These calculated values have been blurred a little, so none is exact

approximate DFT-r2SCAN predicts that diffusion of gallium-site hafnium via gallium vacancies in gallium(III) nitride (-2 charge state) has a 2D migration barrier in the (0 0 1) plane of 2.53 eV.